Learned estimates of DFT results (not calculations).

With ML-r2SCAN+rVV10 with HSE06 band edges, we obtain for Fm-3m PbSe(111) on R-3c Al2O3(0001) a ΔEv (PbSe relative to Al2O3) of 3.32 eV.
With ML-r2SCAN+rVV10 with HSE06 band edges, we obtain for the sodium antimonide (10-10)/copper niobium selenide (110) heterojunction, fit 3 a ΔEv (Na3Sb relative to Cu3NbSe4) of 1.28 eV.
Calculations on the BaAu2P4(001)/Ag2SiS3(001) heterojunction with ML-r2SCAN+rVV10 with HSE06 band edges yield a ΔEv (BaAu2P4 relative to Ag2SiS3) of 1.05 eV.
With ML-r2SCAN+rVV10 with HSE06 band edges, we obtain for the rhombohedral indium monoselenide (0001)/barium hexafluorogermanate (01-12) heterojunction a ΔEv (InSe relative to BaGeF6) of 4.80 eV.
Calculations on R-3m Ca2PI(10-11) on R-3m RbYS2(10-14) with ML-r2SCAN+rVV10 with HSE06 band edges yield a ΔEv (Ca2PI relative to RbYS2) of 1.26 eV.
Calculations on the silicon(110)/GST124(0001) heterojunction with ML-r2SCAN+rVV10 with HSE06 band edges yield a ΔEv (Si relative to GeSb2Te4) of -0.39 eV.
Calculations on the lead iodide (0001) [4H polytype]/Ga2AsP(100) [zincblende (110)] heterojunction, fit 2 with ML-r2SCAN+rVV10 with HSE06 band edges yield a ΔEv (PbI2 relative to Ga2AsP) of -1.44 eV.
Calculations on the hexagonal boron nitride (0001)/magnesium chloride (0001) heterojunction with ML-r2SCAN+rVV10 with HSE06 band edges yield a ΔEv (BN relative to MgCl2) of 2.36 eV.
With ML-r2SCAN+rVV10 with HSE06 band edges, we obtain for the calcium fluoride (110)/strontium sulfide (100) heterojunction a ΔEv (CaF2 relative to SrS) of -4.62 eV.
With ML-r2SCAN+rVV10 with HSE06 band edges, we obtain for P4/nmm SrHCl(001) on I4/mmm K2HgO2(001) a ΔEv (SrHCl relative to K2HgO2) of -3.00 eV.
Calculations on the calcium pyrotantalate (110)/beryllium selenide (100) heterojunction with ML-r2SCAN+rVV10 with HSE06 band edges yield a ΔEv (Ca2Ta2O7 relative to BeSe) of -1.56 eV.
Calculations on P-31m Li2ZrF6(10-10) on Cmcm DyCl3(010) with ML-r2SCAN+rVV10 with HSE06 band edges (remark: 4f levels left out) yield a ΔEv (Li2ZrF6 relative to DyCl3) of -2.37 eV.
Calculations on the barium triselenide (001)/silicon carbide (110) [F-43m] heterojunction with ML-r2SCAN+rVV10 with HSE06 band edges yield a ΔEv (BaSe3 relative to SiC) of 0.58 eV.
Calculations on Fm-3m KF(100) on R-3m Cs2O(10-14) with ML-r2SCAN+rVV10 with HSE06 band edges yield a ΔEv (KF relative to Cs2O) of -4.75 eV.
Calculations on Ia-3d Y3Al5O12(110) on R-3m TlSbTe2(10-14) with ML-r2SCAN+rVV10 with HSE06 band edges yield a ΔEv (Y3Al5O12 relative to TlSbTe2) of -3.41 eV.
Calculations on the silver(III) oxide (010)/yttrium oxide (110) heterojunction with ML-r2SCAN+rVV10 with HSE06 band edges yield a ΔEv (Ag2O3 relative to Y2O3) of 0.07 eV.